At the ML-DFT-HSE06 level, Se_P in LiCdAlP2 in P-4m2 (remark: further charges may be stable) shows a charge-state transition level (+/0) referenced to the VBM of 2.00 eV.

At the ML-DFT-r2SCAN level, the dilute limit of W doping in Ti in P6/mmm shows a heat of solution with respect to the pure elemental solute of 0.72 eV.

According to ML-HSE06+D3, HgZnRu4C16N16 in P-3m1 has an estimated bandgap of 4.10 eV.

According to ML-DFT-r2SCAN, Mo6AlSi in Pm-3 has an estimated bandgap of 0.00 eV.